Estimates for ideal, clean interfaces

Calculations on AuSn(0001) grown on YCo₅(0001) with surrogate r2SCAN+rVV10 yield a work of separation per unit area of 3.12 J m⁻².

Calculations on KZnF₃(110) grown on BaPdS₂(010) with surrogate r2SCAN+rVV10 yield a work of separation per unit area of 0.68 J m⁻².

Calculations on P4/mmm BaNb4O6(100) on I41/amd Mo2N(100) with surrogate r2SCAN+rVV10 yield a work of separation per unit area of 4.39 J m⁻².

Calculations on P63/mmc Ta3AlC2(0001) on Fm-3m CaF2(110) with surrogate r2SCAN+rVV10 (remark: this method failed a lab check: work of separation) yield a work of separation per unit area of 0.79 J m⁻².